compound, space group, functional, result
RhPd2Pt2, #12, ML-r2SCAN meta-GGA, plasma frequency 5.8 eV
Ti3Pd12Si, P4/mmm, ML-r2SCAN meta-GGA, plasma frequency 2.1 eV
Sc4MnRuIn2, #10, ML-r2SCAN meta-GGA, plasma frequency 3.2 eV
AcNi2Ge, #166, ML-r2SCAN meta-GGA, plasma frequency 4.9 eV
O5Cr3, #123, ML-r2SCAN meta-GGA, plasma frequency 1.9 eV
Zr2InC, #166, ML-r2SCAN meta-GGA, plasma frequency 4.0 eV
Ag2MnO2(PO4), #12, ML-r2SCAN+U, plasma frequency 0.7 eV
Ag2As, #141, ML-r2SCAN meta-GGA, plasma frequency 4.9 eV
Li2NbO3, #71, ML-r2SCAN meta-GGA, plasma frequency 3.9 eV
ScZr4Ni, #2, ML-r2SCAN meta-GGA, plasma frequency 2.2 eV
Sr8PAs5, #82, ML-r2SCAN+rVV10, plasma frequency 1.7 eV
Nb6GaSn, #38, ML-r2SCAN meta-GGA, plasma frequency 3.2 eV
DyCr4Ga8, I4/mmm, ML-r2SCAN meta-GGA, plasma frequency 2.2 eV
Ti8SiNiGeC, #124, ML-r2SCAN meta-GGA, plasma frequency 2.1 eV
Zr5AuBi3, #193, ML-r2SCAN meta-GGA, plasma frequency 2.7 eV
Sc4P2RuRh4Se2, Amm2, ML-r2SCAN meta-GGA, plasma frequency 3.1 eV
Mg12Al14Ga7Sb18, #1, ML-r2SCAN meta-GGA, plasma frequency 2.0 eV
La5AgPt4, #123, ML-r2SCAN meta-GGA, plasma frequency 5.1 eV
Y2GeSe, #63, "an ML model of the bands' velocities (r2SCAN, with PBEsol's spin-orbit correction)", plasma energy in r2SCAN 3.0 eV
BaPt2, Fd-3m, ML-r2SCAN meta-GGA, plasma frequency 3.5 eV
Sr3LaCr2Sb2O10, #25, ML-r2SCAN meta-GGA, plasma frequency 2.3 eV
Hf2Ti, #194, ML-r2SCAN meta-GGA, plasma frequency 2.9 eV
Zn8AuGa2, Immm, ML-r2SCAN meta-GGA, plasma frequency 6.9 eV
Au8Ni4Ag, Cm, ML-r2SCAN meta-GGA, plasma frequency 4.4 eV